Properties predicted by machine learning:

Formula; Space group; Method; Estimated band gap [eV]
MnAs16Ru6Au; P2/m; ML-r2SCAN meta-GGA; 0.0
Au₃CuPd₈; P1; ML-r2SCAN meta-GGA; 0.0
Ca₂B₆O₁₁; Cmme; ML-r2SCAN meta-GGA; 6.5
CuPu₅Ru₂; I4/mmm; ML-r2SCAN meta-GGA; 0.0